Rough figures, taken from calculations and perturbed at random

Task: estimate the approximate HSE06 result for the first-neighbour pair formed by the F-on-O substitution and one Al atom in place of a host Si atom in alpha-quartz SiO2.
Answer: stabilization energy of the pair in Al_Si(-1) + F_O(-1) → Al_Si–F_O(-2) -0.68 eV

Task: estimate the approximate r2SCAN result for Li_i in the +1 charge state in SiC (3C).
Answer: diffusion barrier (in all three dimensions) 1.99 eV

Task: estimate the approximate HSE06 result for a complex of As at a N site and a Zn_Ga substitution in alpha-GaN (remark: As_N–Zn_Ga can rearrange into a lower defect).
Answer: binding energy when E_F lies at mid-gap 0.06 eV

Task: estimate the approximate HSE06 result for one Hf atom in place of a host In atom immediately neighbouring a single C atom replacing O in cubic In2O3 (remark: the host may rearrange around C_O–Hf_In(+5); C_O–Hf_In(+5) may not be converged; C_O–Hf_In(+2) has rearranged away from the named sites).
Answer: +5/+2 ionization level above the VBM 1.56 eV

Q: What does approximate HSE06 give for a single F atom replacing O and Ca on the Al sublattice side by side in α-Al2O3?
A: The pair binding energy at total charge 0 is 0.81 eV.

Task: estimate the approximate HSE06 result for a nearest-neighbor pair of a vacant selenium site and a phosphorus atom occupying a selenium site in bulk 2H-WSe2.
Answer: CBM-referenced depth of ε(0/-1) 1.27 eV

Q: What does approximate HSE06 give for an interstitial F atom as a nearest neighbour of the Ge-on-Zr substitution in monoclinic ZrO2 (remark: Ge_Zr–F_i(+2) can rearrange into a lower defect; Ge_Zr–F_i can rearrange into a lower defect; the host may rearrange around Ge_Zr–F_i(+2); F_i(+1) can rearrange into a lower defect; F_i can rearrange into a lower defect)?
A: The binding energy (positive if they attract) (Ge_Zr(+1) + F_i(+1) → Ge_Zr–F_i(+2)) is 0.23 eV.

Task: estimate the approximate HSE06 result for the 1NN complex of the La-on-Hf substitution with a single Si atom replacing Hf in monoclinic HfO2 (remark: the host may rearrange around La_Hf–Si_Hf(+2)).
Answer: +2/0 thermodynamic level (from VBM) 0.4 eV

Q: What does approximate HSE06 give for the F_O-N_O pair in rutile GeO2 (remark: F_O–N_O(+6) may not be converged; F_O–N_O(+4) may not be converged; the host may rearrange around F_O–N_O(+6))?
A: The +6/+4 level, VBM-referenced is 0.3 eV.

Q: What does approximate HSE06 give for Te replacing a Si atom in diamond cubic Si (space group Fd-3m)?
A: The distance of the +1/0 level below the conduction band is 0.06 eV.